To the reader: each result here is what a machine-learned model estimates the named functional would give, not a calculation or measurement. Some random noise has been added.

Next is an overlayer of Mo(110) on TaN-ended Ta2N(11-21) with magnesium impurities at 1.3e15 cm⁻² at the buried interface (remark: this method has passed no lab check, and failed one on pairs that react), where ML-predicted r²SCAN+rVV10 puts the relaxed separation work (lower of the values for leaving the impurity on the film or on the substrate) at 3.2 J/m².
In the ML-predicted r2SCAN meta-GGA description of Pb(001) in contact with TaSi2(10-11) across an interface containing 8.1 chlorine atoms per square nanometre (remark: not checked against measurements), the interfacial work of separation (both surfaces relaxed, impurity retained by the one that binds it more strongly) is about 0.0 J/m².
The ML-predicted r²SCAN+rVV10 value of the relaxed work of adhesion for W(110)/Ta-ended tungsten carbide-structured TaN(0001) with 6.2 atoms/nm² of fluorine between film and substrate (remark: this method has passed no lab check, and failed one on pairs that react) is 2.5 J/m².
Modelling Ca(111) in contact with TiSi(210) across an interface containing chlorine at an areal density of 5.5 nm^-2 (remark: this method has passed no lab check, and failed one on pairs that react) with ML-predicted r²SCAN+rVV10, one finds that the relaxed work of separation is about 1.5 J/m².
Property: relaxed interfacial work of separation; system: Sc2O3(110) coated with NiAl(110), with 1.3e15 manganese atoms per square centimetre at the boundary (remark: not checked against measurements); ML-predicted r2SCAN meta-GGA value: 1.9 J/m².
[ML-predicted r²SCAN+rVV10] The work of separation for the Au(001)/AlF3(01-12) interface after the addition of nitrogen at 1/3 monolayer coverage (remark: this method failed a lab check: a work of adhesion's change between two substrates) is 0.3 J/m².
System: the Ta(110)-on-Ti-ended Ti5Si3(0001) interface carrying 5.6 atoms of hydrogen per square nanometre (remark: not checked against measurements); functional: ML-predicted r2SCAN meta-GGA; relaxed separation work: 2.7 J/m².
Based on ML-predicted r2SCAN meta-GGA, the work of adhesion (energy per area to part the interface into relaxed surfaces, leaving the impurity where the energy is lower) for W(110) deposited over 7.5 fluorine atoms per square nanometre on Pd2Si(11-21) (remark: not checked against measurements) is estimated at 0.7 J/m².
When a layer of In(101) on a substrate of N-ended tungsten carbide-structured TaN(0001) with aluminum impurities at 1.0e15 cm⁻² sandwiched between them (remark: this method has passed no lab check, and failed one on pairs that react) is treated with ML-predicted r²SCAN+rVV10, the relaxed separation work is 2.0 J/m².
At the ML-predicted r²SCAN+rVV10 level, the work of separation for Pb-ended PbTiO3(100) covered first with 4.6e14 oxygen atoms per square centimetre and then with Nb(110) (remark: this method failed a lab check: a work of adhesion's change between two substrates) is 0.7 J/m².
Method: ML-predicted r²SCAN+rVV10; property: relaxed separation energy per unit area; structure: the Mo(110)-on-Nb2O5(111) interface carrying a sheet density of 9.9e14 phosphorus atoms per cm² (remark: this method failed a lab check: a work of adhesion's change between two substrates); value: about 0.7 J/m².
For the interface between Cr(110) and baddeleyite-structured ZrO2(111) containing an amount of boron equivalent to 3/4 ML (remark: not checked against measurements), we find the ML-predicted r2SCAN meta-GGA relaxed work of separation (impurity left on the energetically preferred surface) to be 1.4 J/m².
As for a film of Y(0001) on ε-TaN-structured TaN(10-11) with a sheet density of 5.0e14 nitrogen atoms per cm² at the interface (remark: this method has passed no lab check, and failed one on pairs that react), the work of separation after relaxation with ML-predicted r²SCAN+rVV10 comes out at 2.62 J/m².
With exchange and correlation described by ML-predicted r²SCAN+rVV10, the relaxed separation work for the Ag(111)/TaN-ended Ta2N(-12-11) boundary decorated with 10.8 atoms/nm² of fluorine (remark: this method has passed no lab check, and failed one on pairs that react) is 0.6 J/m².
For the Zn(0001)-on-LiGaO2(100) interface carrying 2.1 atoms of carbon per square nanometre (remark: this method failed a lab check: a work of adhesion's change between two substrates), the interfacial work of separation (both surfaces relaxed, impurity retained by the one that binds it more strongly) expected from ML-predicted r²SCAN+rVV10 is 1.61 J/m².
ML-predicted r2SCAN meta-GGA puts the work of separation (relaxed, with the impurity staying on whichever surface gives the lower energy) for an interface holding nitrogen impurities at 6.8e14 cm⁻² between Ta(110) and TiN(110) (remark: not checked against measurements) at about 2.33 J/m².
